Estimates for ideal, clean interfaces

ML-predicted r²SCAN+rVV10 run on Pbca ZnAs(001) on Fm-3m PbS(100) finished: work of separation = 0.46 J/m²
ML-predicted r²SCAN+rVV10 run on HoS(100) (Fm3̄m)/ZnAl₂Te₄(100) (I4̄) (remark: this method failed a lab check: work of separation) finished: work of separation = 0.46 J/m²
ML-predicted r²SCAN+rVV10 run on Ag(111) (Fm3̄m)/As(0001) (R3̄m) finished: work of separation = 0.95 J/m²
ML-predicted r²SCAN+rVV10 run on interface between RuAl(110) and K-ended cubic perovskite-structured KMgF₃(001) (remark: this method failed a lab check: a work of adhesion's change between two substrates) finished: work of separation = 0.25 J/m²
ML-predicted r²SCAN+rVV10 run on Sr₂Ru₃O₁₀(101̄) (C2/m)/PaAs(100) (Fm3̄m) finished: work of separation = 4.99 J/m²
ML-predicted r²SCAN+rVV10 run on ZrIr₃(111) (Pm3̄m)/Ca(110) (Fm3̄m) finished: work of separation = 2.57 J/m²
ML-predicted r²SCAN+rVV10 run on Sc₂C(0001) (P3̄m1)/TaAs₂(201̄) (C2/m) finished: work of separation = 3.37 J/m²
ML-predicted r²SCAN+rVV10 run on GdSb(100) (Fm3̄m)/BaGeF₆(101̄0) (R3̄m) (remark: this method failed a lab check: work of separation) finished: work of separation = 0.66 J/m²
ML-predicted r²SCAN+rVV10 run on NbTe₄(110) (P4/mcc)/VIr₃(100) (Pm3̄m) finished: work of separation = 2.58 J/m²
ML-predicted r²SCAN+rVV10 run on interface between Pt(111) and Ti-ended 312 MAX-structured Ti₃AlC₂(0001) (remark: this method has passed no lab check, and failed one on pairs that react) finished: work of separation = 6.14 J/m²
ML-predicted r²SCAN+rVV10 run on AuZn(100) (Pm3̄m)/HgCdTe₂(100) (P4̄m2) [zincblende (110)] (remark: this method failed a lab check: work of separation) finished: work of separation = 1.19 J/m²
ML-predicted r²SCAN+rVV10 run on Be(0001) on WSi-ended W5Si3(110) (W5Si3 structure) (remark: this method has passed no lab check, and failed one on pairs that react) finished: work of separation = 4.18 J/m²
ML-predicted r²SCAN+rVV10 run on TiSi₂(010) (Cmcm)/WC(101̄0) (P6̄m2) finished: work of separation = 4.02 J/m²
ML-predicted r²SCAN+rVV10 run on Ag(110) (Fm3̄m)/AlWO₄(201̄) (C2/m) (remark: this method failed a lab check: work of separation) finished: work of separation = 0.92 J/m²
ML-predicted r²SCAN+rVV10 run on Al(111) (Fm3̄m)/Li(110) (Im3̄m) finished: work of separation = 1.43 J/m²
ML-predicted r²SCAN+rVV10 run on P63/mmc Zn(0001) on Fddd Ag2SO4(111) (remark: this method failed a lab check: work of separation) finished: work of separation = 1.03 J/m²
ML-predicted r²SCAN+rVV10 run on interface between Co(0001) and scheelite-structured PbWO₄(001) (remark: this method failed a lab check: a work of adhesion's change between two substrates) finished: work of separation = 0.88 J/m²
ML-predicted r²SCAN+rVV10 run on Fm-3m Ni(111) on P63/mmc NiSb(10-10) finished: work of separation = 2.35 J/m²
ML-predicted r²SCAN+rVV10 run on SnO₂(110) (P4₂/mnm)/CuNbO₃(110) (C2/m) finished: work of separation = 1.75 J/m²
ML-predicted r²SCAN+rVV10 run on YNi₂(100) (Fd3̄m)/PdCoO₂(011̄5) (R3̄m) finished: work of separation = 3.64 J/m²
ML-predicted r²SCAN+rVV10 run on Co₂Al₉(001) (P2₁/c)/ScPtSb(100) (F4̄3m) (remark: this method failed a lab check: work of separation) finished: work of separation = 2.55 J/m²
ML-predicted r²SCAN+rVV10 run on Mo₂C(010) (Pbcn)/Hf₂S(0001) (P6₃/mmc) finished: work of separation = 4.97 J/m²
ML-predicted r²SCAN+rVV10 run on Li₂S(110) (Fm3̄m)/Cu₃TaSe₄(110) (P4̄3m) finished: work of separation = 0.75 J/m²
ML-predicted r²SCAN+rVV10 run on ZrTe₂(0001) (P3̄m1)/ScB₂(0001) (P6/mmm) finished: work of separation = 1.72 J/m²
ML-predicted r²SCAN+rVV10 run on Fm-3m LaSe(100) on Fm-3m NaBr(110) (remark: this method failed a lab check: work of separation) finished: work of separation = 0.45 J/m²
ML-predicted r²SCAN+rVV10 run on ScB₁₂(110) (Fm3̄m)/Ti₃AlC(100) (Pm3̄m) finished: work of separation = 4.69 J/m²
ML-predicted r²SCAN+rVV10 run on MnPt(110) (P4/mmm)/Ti₉Se₂(100) (Pbam) finished: work of separation = 4.01 J/m²
ML-predicted r²SCAN+rVV10 run on interface between Re(0001) and B-ended aluminium diboride-structured TiB₂(0001) (remark: this method has passed no lab check, and failed one on pairs that react) finished: work of separation = 5.52 J/m²
ML-predicted r²SCAN+rVV10 run on P63/mmc Zr(0001) on R-3m PtCoO2(01-12) finished: work of separation = 4.51 J/m²
ML-predicted r²SCAN+rVV10 run on P3121 IrGe4(0001) on Pna21 ZnGeN2(100) (remark: this method failed a lab check: work of separation) finished: work of separation = 2.23 J/m²
ML-predicted r²SCAN+rVV10 run on YSi₂(001) (I4₁/amd)/ZnAs₂(100) (P2₁/c) (remark: this method failed a lab check: work of separation) finished: work of separation = 0.93 J/m²
ML-predicted r²SCAN+rVV10 run on NiSb(101̄0) (P6₃/mmc)/LaRh(010) (Cmcm) finished: work of separation = 2.1 J/m²